Machine-learning estimates, not calculations

Formula; Space group; Case; Functional; Result
diamond cubic Si; -; one O atom in an interstitial position paired with one Mn atom in an interstitial position at nearest-neighbour distance; surrogate HSE06; charge-conserving binding energy for Mn_i(+1) + O_i(0) → Mn_i–O_i(+1) 0.83 eV
w-AlN; -; Al vacancy directly beside an extra N atom between lattice sites; ML-predicted HSE06; pair binding energy at total charge +1 3.82 eV
β-Ga2O3; -; vacancy left by a missing O atom and a single Ga interstitial on neighbouring sites; estimated HSE06; binding energy (Fermi level at mid-gap) -0.23 eV
zinc-blende GaP; -; As on Ga's site next to Sn on Ga's site; ML-HSE06; association energy for As_Ga(+2) + Sn_Ga(+1) → As_Ga–Sn_Ga(+3) -0.67 eV
baddeleyite-type HfO2; -; complex of the Cd_Hf substitutional defect and Ca at a site normally held by Hf at nearest-neighbour separation; ML-predicted HSE06; energy lowering upon pairing, Ca_Hf(-2) + Cd_Hf(-2) → Ca_Hf–Cd_Hf(-4) -0.71 eV
sapphire (Al2O3); -; extra, interstitial Be atom beside Hf on the Al site; ML-HSE06; complex binding energy, Hf_Al(-2) + Be_i(0) → Hf_Al–Be_i(-2) 1.63 eV
4H-SiC; P63mc; vanadium (V, which isn't a vacancy) on Si's site next to vanadium (V, which isn't a vacancy) on Si's site; ML-estimated HSE; pair binding energy (positive if bound) for (vanadium_Si-vanadium_Si)•• from vanadium_Si• + vanadium_Si• -0.3 eV
bixbyite In2O3; -; In vacancy with Fe on the In sublattice as its nearest neighbour; surrogate HSE06; binding energy when E_F lies at the host's own trapped hole's level -0.05 eV
2H-MoS2; P63/mmc; lithium substituting for molybdenum paired with a lithium interstitial; ML-predicted HSE06; binding energy with pair and constituents neutral 2.15 eV
SiGe, ordered as zinc blende (the real alloy is random); -; interstitial Na in the first coordination shell of substitutional C on the Si site; ML-HSE06; binding energy (positive if they attract) (Fermi level at mid-gap) -0.07 eV
MgO; Fm-3m; nearest-neighbour pair of an empty Mg lattice site and interstitial Cu; ML-predicted HSE06; binding energy (positive if they attract) (v_Mg(-1) + Cu_i(+2) → v_Mg–Cu_i(+1)) 3.48 eV
wurtzite GaN; -; Ti-on-Ga substitution in the first coordination shell of a single In atom replacing Ga; estimated HSE06; stabilization energy of the pair in In_Ga(0) + Ti_Ga(0) → In_Ga–Ti_Ga(0) 0.05 eV
Hf0.5Zr0.5O2 in hafnia's polar orthorhombic form, with Hf and Zr in alternate (001) planes; -; V_Hf vacancy beside W on the Hf site; estimated HSE06; energy released by the reaction W_Hf(+2) + v_Hf(-4) → W_Hf–v_Hf(-2) 1.86 eV
beta-Si3N4; P63/m; Ta on Si's site next to interstitial N; estimated HSE06; fixed-charge binding energy for Ta_Si(-1) + N_i(-3) → Ta_Si–N_i(-4) 0.59 eV
fluorite CaF2; -; Zr occupying one Ca site paired with Cd on the Ca sublattice at nearest-neighbour distance; ML-estimated HSE06; binding energy (positive if they attract) (Cd_Ca(-1) + Zr_Ca(0) → Cd_Ca–Zr_Ca(-1)) 0.99 eV
monoclinic ZrO2; P21/c; nearest-neighbor pair of a Cu_i interstitial and Y substituting for Zr; estimated HSE06; binding energy at E_F = the conduction band's bottom 0.05 eV
zinc-blende InP; F-43m; complex of Sc on the In site and Si at an In site; ML-estimated HSE06; defect-pair binding energy for Sc_In(0) + Si_In(+1) → Sc_In–Si_In(+1) -0.01 eV
2H-WS2; P63/mmc; 1NN complex of a single Al atom replacing W with Mo substituting for W; ML-estimated HSE06; energy gain upon Al_W(-2) + Mo_W(0) → Al_W–Mo_W(-2) -0.15 eV
HfSiO4; I41/amd; Cd on Hf's site next to Ti on Hf's site; estimated HSE06; charge-conserving binding energy for Cd_Hf(-2) + Ti_Hf(0) → Cd_Hf–Ti_Hf(-2) 0.23 eV
zinc-blende ZnS; -; O_S-W_Zn complex; ML-estimated HSE06; stabilization energy of the pair in O_S(0) + W_Zn(+1) → O_S–W_Zn(+1) 0.44 eV
InGaZnO4; P2/m; complex of Na replacing a Zn atom and Sr replacing a Zn atom, an ordered alloy; ML-HSE06; complex binding energy, Na_Zn(-1) + Sr_Zn(0) → Na_Zn–Sr_Zn(-1) 0.04 eV
α-quartz SiO2; -; Be_Si-Cu_i pair; surrogate HSE06; reaction energy gain for Be_Si(-2) + Cu_i(+1) → Be_Si–Cu_i(-1) 3.26 eV
wurtzite ZnO; P63mc; P in place of one Zn atom next to an extra, interstitial Zn atom; surrogate HSE06; binding energy, neutral complex from neutral partners -0.42 eV
diamond-cubic Ge; Fd-3m; C on Ge's site next to Zn on Ge's site; ML-HSE06; binding energy (positive if they attract) (C_Ge(0) + Zn_Ge(-2) → C_Ge–Zn_Ge(-2)) 0.4 eV